Estimated by a model fitted to DFT

compound & functional & remark & work of separation [J/m²] \\
\hline
BaGeF₆(10-10) [R-3m]/InBr(010) [Cmcm] & surrogate r²SCAN+rVV10 & - & 0.23 \\
MoB₂(10-14) [R-3m]/CaI₂(0001) [P-3m1] & surrogate r²SCAN+rVV10 & this method failed a lab check: work of separation & 0.36 \\
LaBi(100) [Fm-3m]/CuNbO₃(110) [C2/m] & surrogate r²SCAN+rVV10 & this method failed a lab check: work of separation & 1.23 \\
BaMoO₃(110) [Pm-3m]/YPt₃(110) [Pm-3m] & surrogate r²SCAN+rVV10 & - & 2.74 \\
layered boron nitride-type BN(0001) with a Cd(0001) overlayer & surrogate r²SCAN+rVV10 & this method failed its lab check & 0.29 \\
Fm-3m Pt(111) on R-3m Ba3Nb2O8(0001) & surrogate r²SCAN+rVV10 & this method failed a lab check: work of separation & 0.57 \\
Mo₃Al₂C(100) [P4₁32]/SiO₂(001) [P4₁2₁2] & surrogate r²SCAN+rVV10 & this method failed a lab check: work of separation & 2.52 \\
Fm-3m TiN(100) on P63/mmc Ti2GaC(0001) & surrogate r²SCAN+rVV10 & - & 3.07 \\
La₂BiO₂(103) [I4/mmm]/Zr(10-11) [P6₃/mmc] & surrogate r²SCAN+rVV10 & - & 2.16 \\
ZnAl₂O₄(110) [Fd-3m]/AgInS₂(110) [I-42d] & surrogate r²SCAN+rVV10 & - & 1.15 \\
Cu₃Al(001) [Pmmn]/Os(0001) [P6₃/mmc] & surrogate r²SCAN+rVV10 & - & 4.04 \\
TaVO₅(010) [Pnma]/NaYS₂(0001) [R-3m] & surrogate r²SCAN+rVV10 & - & 0.59 \\
I41md TaAs(103) on P-4m2 AlGaAs2(100) [zincblende (110)] & surrogate r²SCAN+rVV10 & this method failed a lab check: work of separation & 0.89 \\
Pm-3m Po(100) on R-3m SmSI(0001) & surrogate r²SCAN+rVV10 & this method failed a lab check: work of separation & 0.25 \\
Sr(10-11) [P6₃/mmc]/FeB(001) [Pnma] & surrogate r²SCAN+rVV10 & - & 1.95 \\
TaNi₂(001) [I4/mmm]/NbSi₂(0001) [P6₂22] & surrogate r²SCAN+rVV10 & - & 4.48 \\
LaSn₃(110) [Pm-3m]/Zr(0001) [P6₃/mmc] & surrogate r²SCAN+rVV10 & - & 2.67 \\
Co₂MnGa(100) [Fm-3m]/HgI₂(001) [P4₂/nmc] & surrogate r²SCAN+rVV10 & this method failed a lab check: work of separation & 1.3 \\
ThGe(100) [Fm-3m]/NdPt₂(100) [Fd-3m] & surrogate r²SCAN+rVV10 & - & 2.62 \\
Ca(111) on C(0001) (graphite structure) & surrogate r²SCAN+rVV10 & this method failed its lab check & 0.73 \\
Cu(111) [Fm-3m]/SrSn(010) [Cmcm] & surrogate r²SCAN+rVV10 & - & 1.46 \\
CuPd(110) on Sc2O3(110) (bixbyite structure) & surrogate r²SCAN+rVV10 & this method failed a lab check: a work of adhesion's change between two substrates & 1.21 \\
Fm-3m Ag(100) on Pnma PtGe(011) & surrogate r²SCAN+rVV10 & - & 1.83 \\
ZnSe(110) [F-43m]/HgF₂(110) [Fm-3m] & surrogate r²SCAN+rVV10 & - & 1.44 \\
TaNi₂(001) [I4/mmm]/Mo₃B₂(100) [P4/mbm] & surrogate r²SCAN+rVV10 & - & 5.43 \\
P63/mmc Tl(10-11) on P63/mmc C(0001) & surrogate r²SCAN+rVV10 & - & 0.39 \\
LaOBr(001) with a Tl(0001) overlayer & surrogate r²SCAN+rVV10 & this method failed a lab check: a work of adhesion's change between two substrates & 0.33 \\
Ca₃SnO(110) [Pm-3m]/AlInAs₂(112) [P-4m2] [zincblende (110)] & surrogate r²SCAN+rVV10 & - & 1.03 \\
Ir₃Ge₇(100) [Im-3m]/Co₂MnGa(100) [Fm-3m] & surrogate r²SCAN+rVV10 & - & 3.33 \\
Ti₄O₅(001) [I4/m]/Pd₃S(110) [Cmcm] & surrogate r²SCAN+rVV10 & - & 2.34 \\
Pm-3m PdCu3(110) on P42/nmc ZrO2(001) & surrogate r²SCAN+rVV10 & this method failed a lab check: work of separation & 1.28 \\
Fe₄N(100) [Pm-3m]/CdS(100) [F-43m] & surrogate r²SCAN+rVV10 & this method failed a lab check: work of separation & 2.65 \\